Machine-learning estimates, not calculations

Task: estimate the ML-HSE06 result for the nearest-neighbour pair of one Se atom in place of a host O atom and C at a site normally held by Hf in polar orthorhombic HfO2 (remark: shallow levels aren't counted).
Answer: transition level for +4/+2 relative to the VBM 1.49 eV